Rough figures, taken from calculations and perturbed at random

According to approximate HSE06, the 1NN complex of the S-on-C substitution with the N-on-C substitution in 4H-SiC has a binding energy (positive if they attract) (N_C(+1) + S_C(+1) → N_C–S_C(+2)) of -0.53 eV.